Q: What does ML-HSE06 hybrid DFT give for Ca$_6$Te$_3$Se$_2$S [Cc]?
A: The high-frequency dielectric constant ε$_∞$ is 5.30.

Q: What does ML-DD-r²SCANH with spin-orbit coupling give for Al$_5$CdTe$_6$AsS [C2/c]?
A: The predicted band gap is 2.54 eV.

Q: What does ML-r2SCAN meta-GGA give for GaAlTeO6 [P-31c]?
A: The r2SCAN high-frequency relative permittivity is 3.84.

Q: What does ML-r²SCAN+rVV10 give for Cs$_2$Bi$_4$S$_7$ [P2$_1$/c]?
A: The average electron effective mass is 0.43 m0.

Task: estimate the ML-r²SCAN+U, with HSE06's ε∞ result for Li2Fe2NpO6 [C2/m].
Answer: static k value 17.6

Q: What does ML-r2SCAN meta-GGA give for K$_2$Ga$_2$O(AlO$_3$)$_2$ [P2$_1$/c]?
A: The hole effective mass is 13.1 m0.

Task: estimate the ML-r²SCAN+rVV10 result for a neutral vacancy on the potassium sublattice in K$_3$NaPa$_2$Se$_6$ [C2/m] (potassium chemical potential at its upper limit).
Answer: formation energy E$_f$ 1.93 eV

Q: What does ML-r2SCAN meta-GGA give for amorphous aluminum-nickel-cobalt-boron alloy (87 at.% Al, 7 at.% Ni, 3 at.% Co and 3 at.% B) (remark: a learned potential made the glass; the modulus is about 15% above a fully relaxed glass's)?
A: The Young's modulus is 99 GPa.

Task: estimate the ML-HSE06 hybrid DFT result for amorphous Y48Si32Ta20 oxynitride with 33% N (remark: a learned potential made the glass).
Answer: predicted band gap including tail states 3.87 eV

Q: What does ML-r²SCAN+rVV10 with HSE06 band edges give for an YScO$_3$ (100) [Pnma]/NaBr (100) [Fm$\bar{3}$m] junction?
A: The band offset VBM(YScO$_3$) − VBM(NaBr) is 0.33 eV.

Task: estimate the ML-r2SCAN meta-GGA result for Ga$_2$SrZrGe$_2$ [P3m1].
Answer: unscreened plasma frequency 2.50 eV

Q: What does ML-r²SCAN with HSE06 band edges give for an interstitial hydrogen atom in CdS$_2$ [Pa$\bar{3}$] (at the defect's most favorable μ limit) (remark: further charges may be stable)?
A: The defect formation energy at mid-gap is 0.98 eV.